Estimated by a model fitted to DFT

film of ScAl3(110) on Co2MnGa(110) by ML-predicted r²SCAN+rVV10 -> separation work 3.67 J m-2
film of Al(100) on ZrSiO4(100) by ML-predicted r²SCAN+rVV10 (remark: this method failed a lab check: work of separation) -> separation work 0.92 J m-2
Ba(110)/B-terminated CuAl2-structured W2B(001) by ML-predicted r²SCAN+rVV10 (remark: this method has passed no lab check, and failed one on pairs that react) -> ideal work of separation (W_sep) 2.16 J m-2
Fm-3m Al(110) on F-43m GaSb(110) by ML-predicted r²SCAN+rVV10 (remark: this method failed a lab check: work of separation) -> separation work 0.94 J m-2
film of Nb5Si3(101) on ThRh3(111) by ML-predicted r²SCAN+rVV10 -> separation work 4.18 J m-2
film of Ta2C(0001) on Pd3S(001) by ML-predicted r²SCAN+rVV10 -> separation work 4.22 J m-2
Mo(110) on CdF2(111) (fluorite structure) by ML-predicted r²SCAN+rVV10 (remark: this method failed a lab check: a work of adhesion's change between two substrates) -> ideal work of separation (W_sep) 1.36 J m-2
film of LaRh2(111) on W2C(010) by ML-predicted r²SCAN+rVV10 -> separation work 3.78 J m-2
film of Ag(100) on Ca4Bi2O(001) by ML-predicted r²SCAN+rVV10 (remark: this method failed a lab check: work of separation) -> separation work 1.02 J m-2
film of SrPd2(100) on InGa3N4(010) [wurtzite (11-20)] by ML-predicted r²SCAN+rVV10 (remark: this method failed a lab check: work of separation) -> separation work 2.21 J m-2
Pm-3m BaNbO3(100) on P4mm BaTiO3(100) by ML-predicted r²SCAN+rVV10 (remark: this method failed a lab check: work of separation) -> separation work 3.06 J m-2
Fm-3m SnTe(111) on I4/mmm Ca4As2O(101) by ML-predicted r²SCAN+rVV10 -> separation work 1.05 J m-2
film of K2PtS2(001) on InNbO4(010) by ML-predicted r²SCAN+rVV10 -> separation work 0.46 J m-2
P6222 TaGe2(0001) on Fddd RuGa2(001) by ML-predicted r²SCAN+rVV10 (remark: this method failed a lab check: work of separation) -> separation work 3.78 J m-2
Fm-3m Cu(100) on Pnma Sr2Sn(100) by ML-predicted r²SCAN+rVV10 (remark: this method failed a lab check: work of separation) -> separation work 1.38 J m-2
R-3m PtCoO2(11-20) on I4/mmm HfH2(101) by ML-predicted r²SCAN+rVV10 -> separation work 3.29 J m-2